Surrogate-model predictions

surrogate DFT-HSE06 run on alpha-quartz silicon(IV) oxide, pair made of a Li dopant on a Si site and interstitial Li finished: binding energy of the complex for Li_Si′ + Li_i^• → (Li_Si-Li_i)^× (positive means attraction) = 2.42 eV
surrogate DFT-HSE06 run on hexagonal gallium mononitride, pair made of a Ge dopant on a Ga site and an Y dopant on a Ga site finished: binding energy of the complex for Ge_Ga^• + Y_Ga^× → (Ge_Ga-Y_Ga)^• (positive means attraction) = 0.06 eV
ML-estimated DFT-HSE06 run on CuAu-I ordered InGaAs2, pair made of a C dopant on an As site and a Li dopant on a Ga site, an ordered alloy finished: binding energy of the complex for Fermi level at the valence band maximum (positive means attraction) = 0.33 eV
surrogate DFT-HSE06 run on diamond cubic Si (space group Fd-3m), C on Si's site next to La on Si's site finished: binding energy of the complex for Fermi level at the valence band maximum (positive means attraction) = 1.19 eV
ML-predicted DFT-HSE06 run on 3C-carborundum, pair made of an Al dopant on a Si site and a N dopant on a C site finished: binding energy of the complex for Al_Si′ + N_C^• → (Al_Si-N_C)^× (positive means attraction) = 0.95 eV
surrogate DFT-HSE06 run on zinc-blende gallium monoarsenide, pair made of a S dopant on an As site and interstitial K finished: binding energy of the complex for S_As^• + K_i^• → (S_As-K_i)^•• (positive means attraction) = -0.36 eV
ML-estimated DFT-HSE06 run on zincite (zinc monoxide), pair made of an Al dopant on a Zn site and interstitial Cr finished: binding energy of the complex for Al_Zn^• + Cr_i^••• → (Al_Zn-Cr_i)^•••• (positive means attraction) = -1.57 eV
estimated DFT-HSE06 run on InGaZnO4 (space group P2/m), Li on Zn's site next to Lu on Ga's site, an ordered alloy finished: binding energy of the complex for Li_Zn^• + Lu_Ga^× → (Li_Zn-Lu_Ga)^• (positive means attraction) = 0.27 eV
estimated DFT-HSE06 run on zinc-blende indium monophosphide (space group F-43m, cubic), pair made of an As dopant on an In site and a C dopant on a P site finished: binding energy of the complex for As_In^× + C_P′ → (As_In-C_P)′ (positive means attraction) = 0.28 eV
ML-predicted DFT-HSE06 run on β-gallium sesquioxide, pair made of an O monovacancy and a native Ga interstitial finished: binding energy of the complex for V_O^× + Ga_i^• → (V_O-Ga_i)^• (positive means attraction) = 1.12 eV
surrogate DFT-HSE06 run on hexagonal La2O3 (space group P-3m1), Si on La's site next to interstitial Na finished: binding energy of the complex for Si_La′ + Na_i^• → (Si_La-Na_i)^× (positive means attraction) = 0.63 eV
ML-DFT-HSE06 run on HfZrO4 (space group Pc), P on O's site next to a vacancy of Zr, an ordered alloy finished: binding energy of the complex for P_O^••••• + V_Zr′′′′ → (P_O-V_Zr)^• (positive means attraction) = 5.77 eV
ML-predicted DFT-HSE06 run on monoclinic hafnium(IV) oxide (space group P21/c, monoclinic), pair made of a Ba dopant on a Hf site and O on the Hf site finished: binding energy of the complex for neutral defects (positive means attraction) = 2.25 eV
ML-DFT-HSE06 run on rutile SnO2 (space group P42/mnm), N on O's site next to Y on Sn's site finished: binding energy of the complex for N_O^•• + Y_Sn′ → (N_O-Y_Sn)^• (positive means attraction) = 1.39 eV
ML-estimated DFT-HSE06 run on boron nitride (space group F-43m, cubic), pair made of a Li dopant on a B site and interstitial Li finished: binding energy of the complex for Li_B′′ + Li_i^• → (Li_B-Li_i)′ (positive means attraction) = 2.63 eV
ML-predicted DFT-HSE06 run on carbon (space group Fd-3m, cubic), pair made of a substitutional In dopant and interstitial Cr finished: binding energy of the complex for neutral defects (positive means attraction) = 4.9 eV